Estimated by a model fitted to DFT

- polar orthorhombic HfO2, extra Cu atom between lattice sites adjacent to As on the O sublattice: surrogate HSE06 complex binding energy, As_O(+2) + Cu_i(+2) → As_O–Cu_i(+4) 0.02 eV
- silicon, nearest-neighbour pair of one Si atom in an interstitial position and N occupying one Si site: ML-predicted HSE06 (remark: shallow levels aren't counted) +1/-1 ionization level above the VBM 0.66 eV
- rhombohedral perovskite LaAlO3, Ca_Al-Ga_La pair: ML-estimated HSE06 (remark: shallow levels aren't counted) ε(+1/0) − E_V 0.66 eV
- wurtzite AlN (space group P63mc), Cd occupying one Al site directly beside one Be atom in an interstitial position: ML-HSE06 (remark: shallow levels aren't counted) +1/-1 thermodynamic level (from VBM) 4.46 eV
- ZrO2 (space group P21/c), C_O with a neighbouring V_O in the -2 charge state, monoclinic: estimated r2SCAN migration barrier 2.97 eV
- orthorhombic Si2N2O, complex of tellurium substituting for oxygen and a vacancy on the silicon site: estimated HSE06 (remark: shallow levels aren't counted) transition level above valence band (-2/-3) 5.33 eV
- Al2O3 (space group C2/m), interstitial C diffusion, θ-phase, charge 0: estimated HSE06 migration energy 1.69 eV
- GaP, -2 state of Si_Ga–V_Ga pair, zinc-blende: ML-predicted r2SCAN migration energy 2.55 eV
- rutile TiO2 (space group P42/mnm), nearest-neighbor pair of substitutional sodium on the titanium sublattice and magnesium on the titanium site: ML-HSE06 (remark: shallow levels aren't counted) position of the 0/-1 level above the VBM 0.39 eV
- diamond-cubic Ge (space group Fd-3m), nearest-neighbour configuration of N substituting for Ge and Zn occupying one Ge site: estimated HSE06 binding energy in the neutral charge state 1.72 eV
- zinc-blende InP, iron atom occupying an indium site paired with lanthanum at an indium site: ML-HSE06 binding energy, neutral complex from neutral partners 0.15 eV
- bulk 2H-MoS2, interstitial Cu atom as a nearest neighbour of the P-on-S substitution: surrogate HSE06 stabilization energy of the pair in P_S(-1) + Cu_i(+1) → P_S–Cu_i(0) 0.82 eV
- 3C-SiC (space group F-43m), single Co interstitial and Ca substituting for C side by side: ML-HSE06 (remark: shallow levels aren't counted) position of the +2/+1 level above the VBM 0.44 eV
- CdTe (space group F-43m), Ti interstitial carrying total charge +3, zinc-blende: ML-r2SCAN energy barrier for diffusion (excluding formation) 1.13 eV
- wurtzite BeO (space group P63mc), complex of one Cl atom in place of a host O atom and a single Na atom replacing Be at nearest-neighbour separation: ML-HSE06 (remark: shallow levels aren't counted) transition level for +3/+2 relative to the VBM 0.01 eV
- hafnon, HfSiO4, nearest-neighbour configuration of a single Nb atom replacing Si and Ba substituting for Si: surrogate HSE06 binding energy for Ba_Si(-2) + Nb_Si(0) → Ba_Si–Nb_Si(-2) 0.3 eV